Calculated results with some random noise added

Compound & Symmetry & Case & Functional & Remark & Result \\
\hline
GaN & - & $\mathrm{Si_{Ga}}$-$\mathrm{Fe_{Ga}}$ pair & approximate HSE06 & - & E$_{bind}$ (positive means attraction) for $\mathrm{Fe_{Ga}}^{0}$ + $\mathrm{Si_{Ga}}^{+1}$ → ($\mathrm{Fe_{Ga}}$–$\mathrm{Si_{Ga}}$)$^{+1}$ -0.55 eV \\
4H-SiC & - & $\mathrm{Ti_{Si}}$-$\mathrm{Si_{C}}$ pair & approximate HSE06 & - & E$_{bind}$ (positive means attraction) for $\mathrm{Si_{C}}^{+1}$ + $\mathrm{Ti_{Si}}^{0}$ + 2 h⁺ → ($\mathrm{Si_{C}}$–$\mathrm{Ti_{Si}}$)$^{+3}$ 1.27 eV \\
cassiterite (SnO$_2$) & - & $\mathrm{V_{Sn}}$-$\mathrm{Sb_{Sn}}$ pair & approximate HSE06 & the host may rearrange around Sb_Sn–v_Sn(0); Sb_Sn–v_Sn can rearrange into a lower defect & (0/-2) defect level above the top of the valence band 1.85 eV \\
monoclinic HfO$_2$ & P2$_1$/c & $\mathrm{F_{i}}$-$\mathrm{Si_{Hf}}$ pair & approximate HSE06 & the host may rearrange around Si_Hf–F_i(0); Si_Hf–F_i can rearrange into a lower defect; the host may rearrange around F_i(0); F_i can rearrange into a lower defect & E$_{bind}$ (positive means attraction) for neutral pair from neutral constituents 0.69 eV \\
HfZrO4 & Pc & Al on Hf's site next to Sc on Hf's site, an ordered alloy & approximate HSE06 & the host may rearrange around Al_Hf–Sc_Hf(+1); the host may rearrange around Al_Hf(+1) & E$_{bind}$ (positive means attraction) for $\mathrm{Al_{Hf}}^{+1}$ + $\mathrm{Sc_{Hf}}^{0}$ → ($\mathrm{Al_{Hf}}$–$\mathrm{Sc_{Hf}}$)$^{+1}$ 1.22 eV \\
AlN & - & $\mathrm{Si_{Al}}$-$\mathrm{Ga_{Al}}$ pair & approximate HSE06 & - & (+1/-1) defect level above the top of the valence band 5.11 eV \\
diamond cubic Si & Fd-3m & C on Si's site next to Zn on Si's site & approximate HSE06 & - & E$_{bind}$ (positive means attraction) for $\mathrm{C_{Si}}^{0}$ + $\mathrm{Zn_{Si}}^{0}$ → ($\mathrm{C_{Si}}$–$\mathrm{Zn_{Si}}$)$^{0}$ 0.35 eV \\
cuprite (Cu$_2$O) & - & $\mathrm{H_{i}}$-$\mathrm{Cl_{O}}$ pair & approximate HSE06 & - & E$_{bind}$ (positive means attraction) for $\mathrm{Cl_{O}}^{+1}$ + $\mathrm{H_{i}}^{0}$ → ($\mathrm{Cl_{O}}$–$\mathrm{H_{i}}$)$^{+1}$ 0.56 eV \\
C & Fd-3m & Mg on C's site next to P on C's site & approximate HSE06 & - & (0/-1) defect level above the top of the valence band 3.1 eV \\
bixbyite In2O3 & Ia-3 & N on O's site & approximate HSE06 & N_O(+5) may not be converged & (+5/+4) defect level above the top of the valence band -0.04 eV \\
monoclinic ZrO2 & P21/c & Hf on Zr's site next to interstitial H & approximate HSE06 & - & E$_{bind}$ (positive means attraction) for $\mathrm{Hf_{Zr}}^{0}$ + $\mathrm{H_{i}}^{-1}$ → ($\mathrm{Hf_{Zr}}$–$\mathrm{H_{i}}$)$^{-1}$ 0.09 eV \\
θ-Al$_2$O$_3$ & C2/m & Be–vacancy pair moving on the Al sublattice, -4 charge state & approximate HSE06 & The guest and the vacancy have formal charges of one sign, so they may repel, and be kept together only by the definition & migration energy along [0 1 0] 2.25 eV \\
fluorite-type CaF$_2$ & Fm-3m & P diffusing interstitially, +5 charge state & approximate HSE06 & 7 of the search's elastic bands or relaxations gave no result, which could hide a lower path; In r2SCAN a form with the displaced host atom further from the guest, or the host further rearranged, lies up to 0.1 eV below the lowest compact form; In r2SCAN the search met a form with two or more host atoms on other elements' sites, 2.6 eV under the path's top & 3D migration energy barrier E$_m$ 2.54 eV \\
CdTe & - & $\mathrm{As_{Te}}$-$\mathrm{As_{Te}}$ pair & approximate HSE06 & a lower state of As_Te–As_Te(-1) may be missing & E$_{bind}$ (positive means attraction) for $\mathrm{As_{Te}}^{-1}$ + $\mathrm{As_{Te}}^{0}$ → ($\mathrm{As_{Te}}$–$\mathrm{As_{Te}}$)$^{-1}$ 0.13 eV \\
InP & - & $\mathrm{S_{P}}$-$\mathrm{Mg_{In}}$ pair & approximate HSE06 & - & E$_{bind}$ (positive means attraction) for $\mathrm{Mg_{In}}^{-1}$ + $\mathrm{S_{P}}^{+1}$ → ($\mathrm{Mg_{In}}$–$\mathrm{S_{P}}$)$^{0}$ 0.54 eV \\
ZnO & - & $\mathrm{Zn_{i}}$-$\mathrm{Cu_{Zn}}$ pair & approximate HSE06 & - & E$_{bind}$ (positive means attraction) for E$_F$ = E$_v$ + E$_g$/2 1.16 eV \\
zinc-blende BN & F-43m & Ta diffusing interstitially, +2 charge state, unpaired electrons: 1 & approximate r2SCAN & - & 3D migration energy barrier E$_m$ 2.72 eV \\
2H-WSe2 & P63/mmc & N on Se's site next to N on Se's site & approximate HSE06 & - & E$_{bind}$ (positive means attraction) for neutral pair from neutral constituents 0.13 eV \\
2H-MoS$_2$ & - & $\mathrm{V_{Mo}}$-$\mathrm{Re_{Mo}}$ pair & approximate HSE06 & - & (0/-1) defect level above the top of the valence band 0.5 eV \\
zinc-blende GaSb & F-43m & Be on Ga's site next to Zn on Ga's site & approximate HSE06 & - & E$_{bind}$ (positive means attraction) for neutral pair from neutral constituents -0.32 eV \\
Mo & - & Pd–vacancy pair moving on the Mo sublattice & approximate r2SCAN & - & 3D migration energy barrier E$_m$ 1.36 eV \\
ZrSiO4 & I41/amd & N on O's site next to a vacancy of O & approximate HSE06 & N_O–v_O(+4) may not be converged & (+4/+3) defect level above the top of the valence band 0.54 eV \\
orthorhombic Si$_2$N$_2$O & Cmc2$_1$ & K diffusing interstitially, +1 charge state & approximate r2SCAN & - & migration energy along [0 0 1] 0.52 eV \\
HfSiO4 & I41/amd & F on O's site next to interstitial H & approximate HSE06 & - & E$_{bind}$ (positive means attraction) for neutral pair from neutral constituents 4.04 eV \\
ceria (CeO2) & Fm-3m & Sc on Ce's site & approximate HSE06 & the host may rearrange around Sc_Ce(+1) & (+1/-1) defect level above the top of the valence band 1.22 eV \\
cubic Y$_2$O$_3$ & - & $\mathrm{V_{O}}$-$\mathrm{Hf_{Y}}$ pair & approximate HSE06 & - & (0/-1) defect level above the top of the valence band 5.39 eV \\
wurtzite BeO & P63mc & B on Be's site & approximate HSE06 & B_Be(-4) can rearrange into a lower defect; B_Be(-4) may not be converged & (-3/-4) defect level above the top of the valence band 8.54 eV \\
α-quartz SiO$_2$ & - & $\mathrm{V_{O}}$-$\mathrm{S_{O}}$ pair & approximate HSE06 & - & E$_{bind}$ (positive means attraction) for $\mathrm{S_{O}}^{0}$ + $\mathrm{V_{O}}^{-1}$ → ($\mathrm{S_{O}}$–$\mathrm{V_{O}}$)$^{-1}$ -0.02 eV \\
rhombohedral AlLaO$_3$ & - & $\mathrm{Mg_{Al}}$-$\mathrm{Ca_{La}}$ pair & approximate HSE06 & - & (0/-2) defect level above the top of the valence band 0.11 eV \\
beta-Ga2O3 & C2/m & Ca on Ga's site next to Zn on Ga's site & approximate HSE06 & - & (-1/-2) defect level above the top of the valence band 1.81 eV \\
AlAs & - & $\mathrm{Be_{Al}}$-$\mathrm{Be_{Al}}$ pair & approximate HSE06 & - & E$_{bind}$ (positive means attraction) for $\mathrm{Be_{Al}}^{-1}$ + $\mathrm{Be_{Al}}^{-1}$ + h⁺ → ($\mathrm{Be_{Al}}$–$\mathrm{Be_{Al}}$)$^{-1}$ 0.03 eV \\